Learned estimates of DFT results for materials that may not exist (not calculations)

Calculations on V$_{4}$Tc$_{12}$Ir$_{2}$C$_{5}$ (No. 166) with ML-r²SCAN yield a bulk modulus of 330 GPa.
With ML-r²SCAN, we obtain for the amorphous HfO$_{2}$/crystalline W$_{3}$ZrC$_{4}$ interface, interfacial oxygen 4.5 nm⁻² (remark: a learned potential made the glass; this method failed a lab check) an effective work function of 4.06 eV.
Calculations on amorphous SiO2/HfO2 with an oxide layer of Th, at 10.9×10¹⁴ cations/cm² with ML-r²SCAN (remark: a learned potential made the glass; this method failed a lab check; the HfO2 is largely crystalline) yield a threshold shift of -0.413 V.
Calculations on Y$_{9}$Mg$_{2}$Al$_{3}$Ag$_{4}$ (No. 99) with ML-r²SCAN yield a predicted band gap of 0.00 eV.
With ML-r2SCAN+U, we obtain for K$_{3}$Sr$_{4}$CePu$_{3}$TlBr$_{24}$ (No. 163) a formation energy of -2.09 eV per atom.
With ML-r²SCAN, we obtain for the amorphous SiO$_{2}$/crystalline Hf$_{3}$TiN$_{4}$ interface (remark: a learned potential made the glass) a unrelaxed work of separation of 0.69 J/m².
Calculations on Ta7Ti9ZnFe3Ir7 (P63/mmc) with ML-r²SCAN yield a plasma frequency of 1.94 eV.
Calculations on the junction between CdS$_{1-x}$Te$_{x}$ (x = 0.25) and In$_{0.375}$Al$_{0.5625}$Ga$_{0.0625}$As$_{0.75}$P$_{0.25}$ on a (001) InP substrate with ML-HSE06 + SOC (remark: this method failed a lab check) yield an electron barrier from the first layer into the second of 0.71 eV.
With ML-r2SCAN+rVV10, we obtain for TiWO$_{5}$ (No. 62) a formation energy of -2.71 eV per atom.
With ML-r²SCAN, we obtain for Cu3Au on amorphous SiO2 (remark: a learned potential made the glass) a unrelaxed work of separation of 0.32 J/m².
With ML-r2SCAN with HSE06's shift, we obtain for a-ZrMgO$_{x}$N$_{y}$ (Zr:Mg = 67:33, O:N = 43:57) (remark: a learned potential made the glass; this method failed a lab check) a predicted Tauc gap of 3.01 eV.
Calculations on PdSi$_{2}$ (No. 225) with ML-r²SCAN (remark: without LO-TO splitting) yield a highest zone-center phonon of 295 cm⁻¹.